Machine-learning estimates, not calculations

{"compound": "trigonal PtSe2 (0001)/cubic Al (111) stack", "method": "ML-estimated r2SCAN+rVV10", "interfacial work of separation [J/m2]": 0.73}
{"compound": "hexagonal BaAg5 (10-10)/orthorhombic Si2CN4 (100) stack", "method": "ML-estimated r2SCAN+rVV10", "remark": "this method failed a lab check: work of separation", "interfacial work of separation [J/m2]": 1.5}
{"compound": "P3112 V6C5(0001) on Pm-3m SmRh(110)", "method": "ML-estimated r2SCAN+rVV10", "interfacial work of separation [J/m2]": 3.8}
{"compound": "Fd-3m Bi2Ir2O7(100) on I4/mmm Ba2ZrS4(001)", "method": "ML-estimated r2SCAN+rVV10", "remark": "this method failed a lab check: work of separation", "interfacial work of separation [J/m2]": 1.22}
{"compound": "rhombohedral B13C2 (01-12)/tetragonal TiAl3 (001) stack", "method": "ML-estimated r2SCAN+rVV10", "interfacial work of separation [J/m2]": 4.57}
{"compound": "hexagonal Mo2GaC (0001)/cubic Na (100) stack", "method": "ML-estimated r2SCAN+rVV10", "interfacial work of separation [J/m2]": 1.6}
{"compound": "Pm-3m HoRh(110) on P63/mmc Zn(0001)", "method": "ML-estimated r2SCAN+rVV10", "interfacial work of separation [J/m2]": 2.22}
{"compound": "I4/mmm In(101) on I4/mmm ZrAl3(001)", "method": "ML-estimated r2SCAN+rVV10", "interfacial work of separation [J/m2]": 1.73}
{"compound": "tetragonal Cu2ZnSnS4 (100)/cubic BeSe (110) stack", "method": "ML-estimated r2SCAN+rVV10", "interfacial work of separation [J/m2]": 0.55}
{"compound": "rhombohedral NaYS2 (10-14)/tetragonal CaHCl (001) stack", "method": "ML-estimated r2SCAN+rVV10", "interfacial work of separation [J/m2]": 0.62}
{"compound": "cubic V3Sb (100)/orthorhombic W2C (111) stack", "method": "ML-estimated r2SCAN+rVV10", "interfacial work of separation [J/m2]": 4.66}
{"compound": "Im-3m Ta(100) on P63/mmc Pt2Si3(0001)", "method": "ML-estimated r2SCAN+rVV10", "interfacial work of separation [J/m2]": 4.32}